Estimates for ideal, clean interfaces

formula	functional	remark	work of separation [J/m²]
In(101) in contact with corundum-structured Ga2O3(11−20)	ML-estimated r2SCAN+rVV10	this method failed a lab check: a work of adhesion's change between two substrates	0.79
Sb(0001) on a CoGa3(111) substrate	ML-estimated r2SCAN+rVV10	-	0.96
ZrSi(010) on a LaRu2(110) substrate	ML-estimated r2SCAN+rVV10	-	3.57
ferroelectric orthorhombic HfO2(100) on a Ba2ZnSb2(010) substrate	ML-estimated r2SCAN+rVV10	-	0.9
CoGe2(110) on a FeB(001) substrate	ML-estimated r2SCAN+rVV10	-	3.68
YB2(10-11) on an OsSb2(101) substrate	ML-estimated r2SCAN+rVV10	this method failed a lab check: work of separation	2.53
LiGa(100) on a cubic TaN(100) substrate	ML-estimated r2SCAN+rVV10	-	1.64
Pm-3m LuPd(110) on I41md TaAs(001)	ML-estimated r2SCAN+rVV10	-	3.32
W5Si3(100) on an YB2(10-11) substrate	ML-estimated r2SCAN+rVV10	-	2.76
Zn(0001) on a Mo2C(101) substrate	ML-estimated r2SCAN+rVV10	-	2.91
V2B3(111) on an YSi(010) substrate	ML-estimated r2SCAN+rVV10	-	2.4
Mo(111) on an YNi2(111) substrate	ML-estimated r2SCAN+rVV10	-	3.63